Machine-learned estimates follow: all values approximate what the named method would give, and none is a calculation or measurement. Some random noise has been added.

Our ML-predicted hybrid DFT (HSE06) estimate of the pairing energy for neutral defects (energy released on pairing) for a bismuth substitutional on oxygen adjacent to boron in an interstitial position in cubic Y2O3 (Ia-3) is 3.5 eV.
The entry for Co at an interstitial site bound to a cluster of one Te substituted next to a vacancy in germanium (remark: all defects neutral) records the ML-predicted hybrid DFT (HSE06) stepwise interstitial binding energy as 3.1 eV.
Density functional theory with ML-predicted hybrid DFT (HSE06) puts the binding energy Eb for neutral pair from neutral constituents (isolated defects minus complex) for Ca on Ge's site next to Zn on Ge's site in diamond-cubic Ge (Fd-3m) at 1.4 eV.
[ML-predicted DFT (r2SCAN)] The separation energy per unit area (after relaxation, impurity kept on the side that minimizes the energy) for a layer of Bi(0001) on a substrate of rutile-structured SiO₂(110) with 0.71 ML of Ti sandwiched between them (remark: not checked against measurements) is 0.8 J m-2.
The short answer is that the ML-predicted hybrid DFT (HSE06) binding energy E_b (neutral pair from neutral constituents, positive means attraction) for the Zr_Ge-C_Si complex in zincblende Si0.5Ge0.5 (modeled as an ordered alloy) is 1.0 eV.
Within the ML-predicted hybrid DFT (HSE06) approximation, the E_b (neutral defects, energy released on pairing) for an Au–vacancy defect pair (Au_Ti–Va_O) in antiferrodistortive strontium titanium trioxide takes the value 4.8 eV.
According to ML-predicted hybrid DFT (HSE06), the defect-defect binding energy for a pair of adjacent defects in single-layer WSe₂ comprising Ge on the W sublattice and Pt substituting for W (remark: all defects neutral) equals about 1.1 eV.
Evaluating the binding energy (positive if they attract) (between neutral defects) for the Al_i-Al_i associate in hexagonal BN with ML-predicted hybrid DFT (HSE06) gives 2.9 eV.
We consider a nearest-neighbor Se_O–N_O pair in monoclinic gallium oxide, for which the ML-predicted hybrid DFT (HSE06) Eb for neutral defects (isolated defects minus complex) is 0.1 eV.
Result for Ca_Ga-Br_N in GaN, ML-predicted hybrid DFT (HSE06) level, complex binding energy (neutral pair from neutral constituents, energy cost of separating the pair): about 3.31 eV.
In this work, the interfacial segregation energy (energy at the preferred interface site, taking the semiconductor interior as zero) for an extra Pt atom between lattice sites at the interface that Si(110) forms with Cu (remark: an idealized interface) at the ML-predicted DFT (r2SCAN) level is -1.9 eV.
